However they are worded, all statements below give machine-learned estimates of the named method's results, not calculations or measurements. Some random noise has been added.

The binding energy of the added interstitial obtained with ML-HSE for Au at an interstitial site added to a monovacancy with two C substituted in its first shell in germanium (remark: all defects neutral) is about 4.61 eV.
For a pair made of a substitutional Ta atom and a substitutional Al atom in diamond-cubic germanium (Fd-3m), ML-HSE gives the binding energy (positive if they attract) (between neutral defects) as about 0.3 eV.
The value we adopt for the ML-HSE interstitial-to-cluster binding energy of the defect in diamond-cubic Ge (Fd-3m) made by adding a single Na interstitial to a complex of one vacancy and three C on adjoining lattice sites (remark: all defects neutral) is 3.9 eV.
As for Cd on Si's site next to interstitial Mn in diamond cubic Si (Fd-3m), the binding energy (positive if they attract) (between neutral defects) with ML-HSE comes out at 1.98 eV.
